Properties predicted by machine learning for known or invented materials (not simulated directly):

According to ML-r²SCAN+U, the Nb2MoO6(110) surface (P42/mnm, no. 136) has a valence band maximum below the vacuum level of 4.96 eV.